Machine-learning estimates, not calculations

When a La dopant on a Ga site paired with a Ti dopant on a Ga site (La_Ga–Ti_Ga) in GaN (gallium nitride) is calculated with ML-HSE06 hybrid DFT (remark: shallow levels aren't counted), the (1+/0) level relative to the valence band maximum is 2.93 eV.
When a B dopant on a Si site paired with a Cd dopant on a Si site (B_Si–Cd_Si) in alpha-quartz silica (space group P3_221) is calculated with ML-estimated HSE06 hybrid DFT (remark: shallow levels aren't counted), the (2-/3-) level relative to the valence band maximum is 4.69 eV.
We ran ML-HSE06 hybrid DFT on substitutional Na paired with interstitial Li (Na_Ge–Li_i) in Ge (germanium) (remark: shallow levels aren't counted) and found that its acceptor ionization energy (0/1-) is 0.29 eV.
We ran ML-estimated HSE06 hybrid DFT on a F dopant on an O site paired with a Mg dopant on a Ti site (F_O–Mg_Ti) in anatase titanium dioxide (space group I4_1/amd) (remark: shallow levels aren't counted) and found that its (2+/1+) level relative to the valence band maximum is 0.67 eV.
When interstitial Co paired with interstitial Na (Co_i–Na_i) in AlN (aluminum nitride) is calculated with estimated HSE06 hybrid DFT (remark: shallow levels aren't counted), the acceptor ionization energy (0/1-) is 5.52 eV.
When interstitial Fe paired with interstitial N (Fe_i–N_i) in cubic scandium oxide is calculated with ML-predicted HSE06 hybrid DFT (remark: shallow levels aren't counted), the (1-/2-) level relative to the valence band maximum is 4.39 eV.
We ran ML-estimated HSE06 hybrid DFT on substitutional Si paired with interstitial Cu (Si_C–Cu_i) in diamond (carbon) (remark: shallow levels aren't counted) and found that its acceptor ionization energy (0/1-) is 4.2 eV.
We ran estimated HSE06 hybrid DFT on Mn on Si's site next to N on C's site in 4H-SiC (space group P63mc) (remark: shallow levels aren't counted) and found that its (2+/1+) level relative to the valence band maximum is 0.2 eV.
We ran ML-estimated HSE06 hybrid DFT on a Nb dopant on a Sr site paired with a Sb dopant on a Sr site (Nb_Sr–Sb_Sr) in tetragonal strontium titanate (space group I4/mcm) (remark: shallow levels aren't counted) and found that its (4+/3+) level relative to the valence band maximum is 2.32 eV.
When a K dopant on a Zr site paired with a Mo dopant on a Zr site (K_Zr–Mo_Zr) in zircon (ZrSiO4) is calculated with ML-predicted HSE06 hybrid DFT (remark: shallow levels aren't counted), the (3-/4-) level relative to the valence band maximum is 6.11 eV.
When interstitial Cr paired with interstitial Li (Cr_i–Li_i) in GaAs (gallium arsenide) is calculated with estimated HSE06 hybrid DFT (remark: shallow levels aren't counted), the (2+/1+) level relative to the valence band maximum is 0.61 eV.
We ran estimated HSE06 hybrid DFT on a F dopant on an O site paired with a Li dopant on a Sn site (F_O–Li_Sn) in rutile tin dioxide (remark: shallow levels aren't counted) and found that its (1+/0) level relative to the valence band maximum is 0.58 eV.
We ran surrogate HSE06 hybrid DFT on Al on Ga's site next to interstitial C in zinc-blende GaSb (space group F-43m) (remark: shallow levels aren't counted) and found that its (0/2-) level relative to the valence band maximum is 0.7 eV.
When Be on Al's site next to Y on Al's site in alpha-Al2O3 (space group R-3c) is calculated with ML-estimated HSE06 hybrid DFT (remark: shallow levels aren't counted), the (1+/0) level relative to the valence band maximum is 1.01 eV.
We ran ML-estimated HSE06 hybrid DFT on a Sn dopant on a Si site paired with interstitial Cl (Sn_Si–Cl_i) in sinoite (disilicon dinitride oxide) (remark: shallow levels aren't counted) and found that its acceptor ionization energy (0/1-) is 2.49 eV.
When a Ba dopant on a Hf site paired with interstitial F (Ba_Hf–F_i) in hafnon (hafnium silicate) is calculated with ML-HSE06 hybrid DFT (remark: shallow levels aren't counted), the (1+/0) level relative to the valence band maximum is 0.63 eV.
When Al on Zr's site next to B on Hf's site in HfZrO4 (space group Pc) (an ordered alloy) is calculated with estimated HSE06 hybrid DFT (remark: shallow levels aren't counted), the (1+/0) level relative to the valence band maximum is 0.8 eV.
When a Si dopant on an O site paired with interstitial C (Si_O–C_i) in α-tin monoxide is calculated with ML-estimated HSE06 hybrid DFT (remark: shallow levels aren't counted), the (4+/2+) level relative to the valence band maximum is 0.05 eV.
When a C dopant on an O site paired with interstitial vanadium in MgO (magnesium oxide) is calculated with ML-estimated HSE06 hybrid DFT (remark: shallow levels aren't counted), the acceptor ionization energy (0/1-) is 5.12 eV.
We ran surrogate HSE06 hybrid DFT on a Ta dopant on a La site paired with interstitial Co (Ta_La–Co_i) in hexagonal lanthanum oxide (space group P-3m1) (remark: shallow levels aren't counted) and found that its (4+/3+) level relative to the valence band maximum is 2.1 eV.
When a Zr dopant on an In site paired with interstitial vanadium in bixbyite indium oxide (space group Ia-3) is calculated with estimated HSE06 hybrid DFT (remark: shallow levels aren't counted), the (2+/1+) level relative to the valence band maximum is 2.59 eV.
When a F dopant on a Te site paired with a Sn dopant on a Cd site (F_Te–Sn_Cd) in CdTe (cadmium telluride) is calculated with ML-predicted HSE06 hybrid DFT (remark: shallow levels aren't counted), the (1+/1-) level relative to the valence band maximum is 1.44 eV.
We ran surrogate HSE06 hybrid DFT on a Ba dopant on a Hf site paired with interstitial Co (Ba_Hf–Co_i) in monoclinic hafnium oxide (remark: shallow levels aren't counted) and found that its acceptor ionization energy (0/1-) is 3.27 eV.
We ran ML-estimated HSE06 hybrid DFT on an Al dopant on a Ga site paired with a Ti dopant on a Ga site (Al_Ga–Ti_Ga) in GaP (gallium phosphide) (remark: shallow levels aren't counted) and found that its (1+/0) level relative to the valence band maximum is 0.97 eV.
We ran ML-predicted HSE06 hybrid DFT on interstitial Cu next to interstitial Fe in diamond cubic Si (space group Fd-3m) (remark: shallow levels aren't counted) and found that its (1+/0) level relative to the valence band maximum is 0.92 eV.
When an Al dopant on a Ga site paired with a Fe dopant on a Ga site (Al_Ga–Fe_Ga) in β-gallium oxide (space group C2/m) is calculated with surrogate HSE06 hybrid DFT (remark: shallow levels aren't counted), the (1+/0) level relative to the valence band maximum is 0.67 eV.
When a Ba dopant on a Zr site paired with interstitial Ni (Ba_Zr–Ni_i) in monoclinic zirconia (space group P2_1/c) is calculated with ML-estimated HSE06 hybrid DFT (remark: shallow levels aren't counted), the (3+/2+) level relative to the valence band maximum is 0.74 eV.
We ran surrogate HSE06 hybrid DFT on a Ti dopant on an In site paired with interstitial N (Ti_In–N_i) in InP (indium phosphide) (remark: shallow levels aren't counted) and found that its (1+/0) level relative to the valence band maximum is 0.35 eV.
When a Ge dopant on a W site paired with a Ta dopant on a W site (Ge_W–Ta_W) in 2H-tungsten diselenide (space group P6_3/mmc) is calculated with ML-estimated HSE06 hybrid DFT (remark: shallow levels aren't counted), the (2-/3-) level relative to the valence band maximum is 1.21 eV.
When a Mg dopant on a Be site paired with a Nb dopant on a Be site (Mg_Be–Nb_Be) in wurtzite beryllium oxide is calculated with ML-predicted HSE06 hybrid DFT (remark: shallow levels aren't counted), the (3-/4-) level relative to the valence band maximum is 9.37 eV.
We ran estimated HSE06 hybrid DFT on a C dopant on a S site paired with interstitial Li (C_S–Li_i) in zinc-blende ZnS (remark: shallow levels aren't counted) and found that its acceptor ionization energy (0/1-) is 1.1 eV.
We ran ML-estimated HSE06 hybrid DFT on a P dopant on a Ge site paired with interstitial Cr (P_Ge–Cr_i) in zinc-blende Si0.5Ge0.5 (alloy in an ordered configuration) (remark: shallow levels aren't counted) and found that its (2+/1+) level relative to the valence band maximum is 0.33 eV.